Machine-learning estimates, not calculations

InP(110) on a RbLuSe2(10-14) substrate | surrogate r2SCAN+rVV10 | work of separation: 0.61 J/m²
Y2BiO2(101) on a WTe2(001) substrate | surrogate r2SCAN+rVV10 | work of separation: 0.65 J/m²
V6Si5(011) on a GdGaO3(001) substrate | surrogate r2SCAN+rVV10 (remark: this method failed a lab check: work of separation) | work of separation: 1.79 J/m²
P4/nmm PrOCl(001) on I4/mmm Ba4As2O(001) | surrogate r2SCAN+rVV10 | work of separation: 0.24 J/m²
NbB(010) on a Ta(100) substrate | surrogate r2SCAN+rVV10 | work of separation: 6.89 J/m²
Nb(110) on a NdPdBi(110) substrate | surrogate r2SCAN+rVV10 (remark: this method failed a lab check: work of separation) | work of separation: 2.75 J/m²
Fm-3m Al(100) on P6322 SrTa4O11(10-12) | surrogate r2SCAN+rVV10 (remark: this method failed a lab check: work of separation) | work of separation: 1.36 J/m²
MoP(10-10) on a Ni2Si(001) substrate | surrogate r2SCAN+rVV10 | work of separation: 2.87 J/m²
LaRhO3(110) on a RbNdO2(0001) substrate | surrogate r2SCAN+rVV10 | work of separation: 1 J/m²
CaTiO3(001) on a ZnGeN2(010) substrate | surrogate r2SCAN+rVV10 | work of separation: 1.51 J/m²
Nb(110) on a Rh2O3(001) substrate | surrogate r2SCAN+rVV10 (remark: this method failed a lab check: work of separation) | work of separation: 5.12 J/m²
YIr2(100) on a LaSn3(100) substrate | surrogate r2SCAN+rVV10 | work of separation: 2.81 J/m²
BaPbO3(100) on a BiInO3(010) substrate | surrogate r2SCAN+rVV10 | work of separation: 2.31 J/m²
ZnAl2O4(111) on a SnNb2O6(100) substrate | surrogate r2SCAN+rVV10 | work of separation: 2.2 J/m²
Be(0001)–Ta2B(101) interface | surrogate r2SCAN+rVV10 (remark: this method has passed no lab check, and failed one on pairs that react) | work of separation: 3.96 J/m²
TaSe3(10-2) on a NbB(010) substrate | surrogate r2SCAN+rVV10 | work of separation: 2.59 J/m²
GaP(100) on a LiBr(100) substrate | surrogate r2SCAN+rVV10 | work of separation: 0.53 J/m²
Fe(111) on an InSiTe3(0001) substrate | surrogate r2SCAN+rVV10 (remark: this method failed a lab check: work of separation) | work of separation: 1.97 J/m²
I4mm Pb2ZrTiO6(110) [perovskite (100)] on Fd-3m Si(110) | surrogate r2SCAN+rVV10 | work of separation: 1.37 J/m²
P-6m2 ZrTe(10-11) on Pm-3m YPd3(111) | surrogate r2SCAN+rVV10 | work of separation: 2.73 J/m²
Lu(0001) on a Cu2ZnSiS4(010) substrate | surrogate r2SCAN+rVV10 (remark: this method failed a lab check: work of separation) | work of separation: 1.88 J/m²
LaRu2(111) on a NbRh3(111) substrate | surrogate r2SCAN+rVV10 | work of separation: 3.53 J/m²
Ni(001)–PdSi(111) interface | surrogate r2SCAN+rVV10 (remark: this method has passed no lab check, and failed one on pairs that react) | work of separation: 4.17 J/m²
Pm-3m TiRu(100) on R-3m SrCN2(01-12) | surrogate r2SCAN+rVV10 (remark: this method failed a lab check: work of separation) | work of separation: 1.23 J/m²
VFeSb(110) on a CaO(100) substrate | surrogate r2SCAN+rVV10 | work of separation: 0.8 J/m²
Pm-3m NbIr3(100) on P-3m1 MgBr2(0001) | surrogate r2SCAN+rVV10 (remark: this method failed a lab check: work of separation) | work of separation: 0.33 J/m²
Fm-3m CoSi2(111) on P63/mmc Ru(10-11) | surrogate r2SCAN+rVV10 | work of separation: 4.56 J/m²
Ni(001)–MoO2(010) interface | surrogate r2SCAN+rVV10 (remark: this method has passed no lab check, and failed one on pairs that react) | work of separation: 2.2 J/m²
TiAl3(001) on a TiSe(10-10) substrate | surrogate r2SCAN+rVV10 | work of separation: 1.78 J/m²
MgMoN2(0001) on a CdP2(110) substrate | surrogate r2SCAN+rVV10 | work of separation: 1.64 J/m²
Pm-3m MgPd(111) on P21/c BaO2H2(001) | surrogate r2SCAN+rVV10 (remark: this method failed a lab check: work of separation) | work of separation: 1.06 J/m²
Li2CeP2(10-11) on a V2O5(001) substrate | surrogate r2SCAN+rVV10 | work of separation: 0.94 J/m²